According to ML-DFT (r2SCAN), Zr6FeAl2/Ga2AsP (110) has an interface energy of -0.52 J/m^2.
According to ML-DFT (r2SCAN), TaNi2/6H-SiC (000-1) has an interface energy of 1.64 J/m^2.
At the ML-DFT (r2SCAN) level, dinickel germanide/cadmium sulfide (10-10) shows an interface energy of 1.11 J/m^2.
At the ML-DFT (r2SCAN) level, PdSn/indium phosphide (001) shows an interface energy of 0.82 J/m^2.
At the ML-DFT (r2SCAN) level, MgAg/zinc selenide (001) shows an interface energy of -0.19 J/m^2.
According to ML-DFT (r2SCAN), triiron silicide/3C-SiC (110) has an interface energy of 3.09 J/m^2.
At the ML-DFT (r2SCAN) level, HfSi2 on diamond(111) shows an interface energy of 2.68 J/m^2.
According to ML-DFT (r2SCAN), LaGa2/AlGaAs2 (001) has an interface energy of 0.04 J/m^2.
According to ML-DFT (r2SCAN), PdSn3/β-Ga2O3 (010) has an interface energy of 1.26 J/m^2.
At the ML-DFT (r2SCAN) level, PdPb2/β-Ga2O3 (100) shows an interface energy of 1.01 J/m^2.
According to ML-DFT (r2SCAN), Mo on CdS(000-1) has an interface energy of 0.78 J/m^2.
At the ML-DFT (r2SCAN) level, TiSb on AlGaN2(000-1) shows an interface energy of 0.19 J/m^2.
According to ML-DFT (r2SCAN), Ni3Ge on AlSb(110) has an interface energy of 0.79 J/m^2.
According to ML-DFT (r2SCAN), Sr5Si3 on GaN(000-1) has an interface energy of 0.84 J/m^2.
At the ML-DFT (r2SCAN) level, Sc3Si5/gallium nitride (000-1) shows an interface energy of -0.04 J/m^2.
According to ML-DFT (r2SCAN), Sc3Si5/F-terminated diamond (110) has an interface energy of -4.27 J/m^2.
At the ML-DFT (r2SCAN) level, palladium monotelluride/silicon (001) shows an interface energy of 0.38 J/m^2.
According to ML-DFT (r2SCAN), AuCu3/diamond (001) has an interface energy of 4.44 J/m^2.
According to ML-DFT (r2SCAN), trichromium silicide/CdZnTe2 (001) has an interface energy of 2.07 J/m^2.
At the ML-DFT (r2SCAN) level, Sc3In/H-terminated diamond (111) shows an interface energy of 0.20 J/m^2.
At the ML-DFT (r2SCAN) level, Hf2Si on InAlP2(110) shows an interface energy of 0.62 J/m^2.
At the ML-DFT (r2SCAN) level, IrGe on Ge(001) shows an interface energy of 0.88 J/m^2.
At the ML-DFT (r2SCAN) level, MgAu/N-terminated diamond (111) shows an interface energy of 4.18 J/m^2.
According to ML-DFT (r2SCAN), YIn3/cadmium sulfide (0001) has an interface energy of -0.87 J/m^2.